Machine-learning estimates, not calculations

[ML-DFT-HSE06] c-Si, F-Fe pair (Fᵢ–Feᵢ): association energy (positive = bound) for Fᵢ• + Feᵢ• ⇌ (Fᵢ-Feᵢ)•• = -0.18 eV
[ML-predicted DFT-HSE06] monoclinic HfO₄Zr (Pc), Sc-Si pair (Sc(Hf)–Si(Zr)), an ordered alloy: association energy (positive = bound) for n-type limit, EF = Ec = -0.13 eV
[ML-DFT-HSE06] 3C-CSi (F-43m), Al-Zn pair (Al(Si)–Zn(Si)): association energy (positive = bound) for Al(Si)′ + Zn(Si)× ⇌ (Al(Si)-Zn(Si))′ = 0.07 eV
[ML-predicted DFT-HSE06] theta-Al₂O₃, In-Nb pair (In(Al)–Nb(Al)): association energy (positive = bound) for EF = Ev + Eg/2 = 0.06 eV
[ML-DFT-HSE06] low quartz (O₂Si), Te-N pair (Te(O)–Nᵢ): association energy (positive = bound) for Te(O)•• + Nᵢ• ⇌ (Te(O)-Nᵢ)••• = 0.37 eV
[ML-estimated DFT-HSE06] cubic BN (F-43m), Br-Mg pair (Br(N)–Mg(B)): association energy (positive = bound) for Br(N)•• + Mg(B)′ ⇌ (Br(N)-Mg(B))• = 2.03 eV